Surrogate-model predictions

| Compound | Symmetry | System | Method | Remark | Result |
|---|---|---|---|---|---|
| α-GaN | - | substitutional O on the N site adjacent to interstitial Be | estimated HSE06 | - | binding energy at E_F = mid-gap -1.23 eV |
| polar orthorhombic HfO2 | - | single Fe interstitial directly beside Al at a site normally held by Hf | ML-estimated HSE06 | - | fixed-charge binding energy for Al_Hf(-1) + Fe_i(0) → Al_Hf–Fe_i(-1) 0.5 eV |
| monoclinic ZrO2 | P21/c | Te_O substitutional defect paired with interstitial F at nearest-neighbour distance | ML-predicted HSE06 | - | energy released by the reaction Te_O(+2) + F_i(-1) → Te_O–F_i(+1) 1.8 eV |
| orthorhombic Si2N2O | - | vacant N site beside Be in place of one Si atom | ML-predicted HSE06 | - | E_B (neutral) 4.92 eV |
| α-Al2O3 | - | Be on Al's site next to a vacancy of Al | surrogate HSE06 | shallow levels aren't counted | energy of the +3/+2 transition above the valence band top 0.02 eV |
| SiO2 | P3221 | Be interstitial with charge 0, α-quartz | ML-estimated r2SCAN | - | hopping barrier for long-range diffusion 1.4 eV |
| cubic Y2O3 | Ia-3 | O vacancy beside Cl on the O site | ML-predicted HSE06 | shallow levels aren't counted | E(+3/+2) − E_VBM 3.03 eV |
| h-BN | - | Ta-on-B substitution and one S atom in place of a host N atom on neighbouring sites | ML-predicted HSE06 | - | reaction energy gain for S_N(0) + Ta_B(-1) → S_N–Ta_B(-1) 3.31 eV |
| diamond cubic Si | Fd-3m | complex of an extra, interstitial Li atom and a Si_i interstitial | ML-HSE06 | - | binding energy of the 0 complex 1.16 eV |
| SiC | - | Nb_Si–V_Si pair with charge 0, 4H | ML-HSE06 | - | rate-limiting migration barrier 5.51 eV |
| rutile SnO2 | - | complex of Fe on the Sn sublattice and the Fe interstitial at nearest-neighbour separation | ML-estimated HSE06 | - | binding energy for Fe_Sn(0) + Fe_i(+2) → Fe_Sn–Fe_i(+2) 0.65 eV |
| beta-Ga2O3 | C2/m | complex of a Be atom occupying a Ga site and a Cu atom at an interstitial site | surrogate HSE06 | - | binding energy in the neutral charge state 4.09 eV |
| zinc-blende InP | F-43m | complex of phosphorus substituting for indium and substitutional titanium on the indium sublattice | ML-predicted HSE06 | - | charge-conserving binding energy for P_In(+1) + Ti_In(+1) → P_In–Ti_In(+2) 0.06 eV |
| zinc-blende GaSb | - | substitutional aluminum on the gallium sublattice next to a beryllium atom at an interstitial site | ML-HSE06 | - | defect-pair binding energy for Al_Ga(0) + Be_i(+2) → Al_Ga–Be_i(+2) 0.03 eV |
| Al | - | Se_Al with a neighbouring V_Al, fcc | ML-predicted r2SCAN | - | rate-limiting migration barrier 1.06 eV |
| bixbyite In2O3 | Ia-3 | S occupying one O site as a nearest neighbour of a single Al atom replacing In | ML-HSE06 | - | energy lowering upon pairing, Al_In(0) + S_O(+6) → Al_In–S_O(+6) 1.15 eV |